Machine-learning estimates for possibly hypothetical materials (not calculations).

Task: estimate the ML-PBEsol+U result for In2HfO5 (P-3).
Answer: ion-clamped dielectric constant 4.72

Task: estimate the ML-DFT (r2SCAN) result for Au₂Mn (Fddd).
Answer: incompressibility 133 GPa

Task: estimate the ML-r2SCAN+rVV10 result for Lu₂O₄Sn (P2/c).
Answer: incompressibility 76 GPa

Q: What does ML-DFT (r2SCAN) give for amorphous Ga36Zr30Ge18La16 oxide (remark: a learned potential made the glass)?
A: The static dielectric constant ε0 is 16.1.

Task: estimate the ML-r2SCAN+rVV10 result for KPrSe₂ (R-3m) (remark: without LO-TO splitting).
Answer: highest optical phonon frequency at Γ 176 cm^-1

Task: estimate the ML-DFT (r2SCAN) result for O₇SiYb₂Zr (P-1).
Answer: estimated band gap 0.65 eV

Task: estimate the ML-DFT (r2SCAN) result for Al₀.₄₃Mg₀.₃₅Hf₀.₂₂O₁.₄₃₅ glass (remark: a learned potential made the glass).
Answer: static dielectric constant ε0 11.6

Task: estimate the ML-DFT (r2SCAN) result for a neutral O vacancy defect in AsCdO₄Rb (P2₁/m) (O-rich regime).
Answer: formation energy E_f 2.38 eV

Q: What does ML-r2SCAN+rVV10 give for an α-Co₂Si (001)/tetragonal Ga₂AsP (100) [zincblende (110)] stack (remark: this method failed a lab check)?
A: The interfacial work of separation is 2.33 J/m2.

Q: What does an ML model of the study of a defect (r2SCAN, against HSE06's band edges, with one trapped carrier's self-interaction removed) give for a Mn-on-vanadium substitution in O₇V₂Zn₂ (C2/c) (remark: further charges may be stable)?
A: The defect formation energy at mid-gap under the most favorable growth conditions is 1.41 eV.

Task: estimate the ML-r2SCAN+rVV10 result for Ta₀.₈₇Ge₀.₁₃O₂.₄₃ glass (remark: a learned potential made the glass).
Answer: mass density 7.06 g/cm^3

Q: What does ML-r2SCAN+rVV10 give for Cl₁₂NNbP₂ (C2/c)?
A: The me* is 7.5 m_0.

Task: estimate the ML-r2SCAN+U result for the (110) FeLu₃O₆ surface (P2/m).
Answer: E_vac − E_VBM 5.10 eV

Q: What does ML-RPBE give for the (10-10) surface of La6IrTe2 (P-62m)?
A: The ΔE_N (RPBE) is -2.48 eV.

Q: What does ML-r2SCAN and r2SCAN+rVV10 give for Ba2SrAl2P4 (C2/m)?
A: The static k value is 15.9.

Task: estimate the ML-DFT (r2SCAN) result for Bi₈CaHf₄O₂₄Sr₃ (P-1).
Answer: static k value 36.8